According to ML-r2SCAN+rVV10, CuZn(110) on WO2(100) (tugarinovite structure) (remark: this method failed a lab check) has an interfacial work of separation of 1.42 J/m^2. According to ML-r2SCAN+rVV10, orthorhombic BiAsS3 (Ama2, orthorhombic) has a heat of formation of -0.24 eV/atom.